Estimates for ideal, clean interfaces

Formula, Theory, Remark, Work of separation [J/m^2]
cubic LaS(100)/tetragonal CdGeAs2(100) junction, surrogate r²SCAN+rVV10, this method failed a lab check: work of separation, 1.4
Pnma BaCl2(001) on I222 Ag2BaSnS4(100), surrogate r²SCAN+rVV10, -, 0.4
δ-Ni2Si(001)/B2 HoRh(100) junction, surrogate r²SCAN+rVV10, -, 4.5
pyroxene-type BiGaO3(001)/pyrochlore La2Zr2O7(110) junction, surrogate r²SCAN+rVV10, -, 0.8
cubic Ag2O(110)/tetragonal AlGaAs2(112) [zincblende (110)] junction, surrogate r²SCAN+rVV10, -, 2
1T-PdTe2(0001)/rhombohedral Bi(0001) junction, surrogate r²SCAN+rVV10, -, 0.5
γ-Li3PO4(100)/monoclinic AlNbO4(20-1) junction, surrogate r²SCAN+rVV10, -, 0.5
tetragonal Ni2B(101)/cubic Li2Te(111) junction, surrogate r²SCAN+rVV10, this method failed a lab check: work of separation, 1.2
bcc K(110)/GaSe(0001) (P6_3/mmc) junction, surrogate r²SCAN+rVV10, this method failed a lab check: work of separation, 0.5
β-Mo2N(001)/tetragonal Ba2Nb5O9(001) junction, surrogate r²SCAN+rVV10, -, 3
Pm-3n V3Sb(100) on F-43m BAs(111)A, surrogate r²SCAN+rVV10, this method failed a lab check: work of separation, 3.1
fcc Cu(100)/tetragonal CuAu(101) junction, surrogate r²SCAN+rVV10, -, 3.2
hexagonal BaAg5(10-10)/cubic ZrN(100) junction, surrogate r²SCAN+rVV10, -, 1.5
rhombohedral PrAlO3(01-12)/pyrochlore Ca2Ta2O7(100) junction, surrogate r²SCAN+rVV10, -, 2.2
orthorhombic FeB(210)/hexagonal Cd(10-10) junction, surrogate r²SCAN+rVV10, -, 1.7
α-Po(100)/tetragonal Hf2Ge(211) junction, surrogate r²SCAN+rVV10, -, 1.8